Estimates for ideal, clean interfaces

Task: estimate the estimated r2SCAN+rVV10 result for cubic NiAl(110) grown on bcc V(100).
Answer: work of separation (WoS) 3.65 J m⁻²

Task: estimate the estimated r2SCAN+rVV10 result for hexagonal Pd2Si(11-21) grown on rhombohedral ZnPtF6(01-12) (remark: this method failed a lab check: work of separation).
Answer: work of separation (WoS) 1.06 J m⁻²

Task: estimate the estimated r2SCAN+rVV10 result for Pm-3m CuAu3(110) on I4/mmm OsAl2(110) (remark: this method failed a lab check: work of separation).
Answer: work of separation (WoS) 2.83 J m⁻²

Task: estimate the estimated r2SCAN+rVV10 result for tetragonal CuAu(001) grown on L12 ThRh3(110).
Answer: work of separation (WoS) 4.13 J m⁻²

Q: What does estimated r2SCAN+rVV10 give for trigonal TiSe2(0001) grown on tetragonal AgYTe2(100) (remark: this method failed a lab check: work of separation)?
A: The work of separation (WoS) is 0.19 J m⁻².

Task: estimate the estimated r2SCAN+rVV10 result for hexagonal NaO(10-10) grown on cubic GaSb(110).
Answer: work of separation (WoS) 1.19 J m⁻²

Task: estimate the estimated r2SCAN+rVV10 result for tetragonal WB(001) grown on tetragonal FeGa3(101) (remark: this method failed a lab check: work of separation).
Answer: work of separation (WoS) 3.24 J m⁻²

Q: What does estimated r2SCAN+rVV10 give for Pm-3m SrHg(100) on Fm-3m TiN(100)?
A: The work of separation (WoS) is 1.04 J m⁻².

Task: estimate the estimated r2SCAN+rVV10 result for L12 ThRh3(100) grown on cubic YIr2(100).
Answer: work of separation (WoS) 4.41 J m⁻²

Task: estimate the estimated r2SCAN+rVV10 result for hexagonal GaN(11-20) grown on rhombohedral LaAlO3(11-20).
Answer: work of separation (WoS) 1.44 J m⁻²

Q: What does estimated r2SCAN+rVV10 give for Amm2 BaTiO3(010) on Fm-3m RbF(100)?
A: The work of separation (WoS) is 0.68 J m⁻².

Q: What does estimated r2SCAN+rVV10 give for hexagonal LaCu2(0001) grown on rhombohedral ScCl3(0001) (remark: this method failed a lab check: work of separation)?
A: The work of separation (WoS) is 0.6 J m⁻².